Surrogate-model predictions

1. alpha-quartz SiO2, Sn–Te complex (SnSi–TeO): ML-estimated HSE06 hybrid DFT (remark: shallow levels aren't counted) (-1/-2) level relative to the valence band maximum 7.46 eV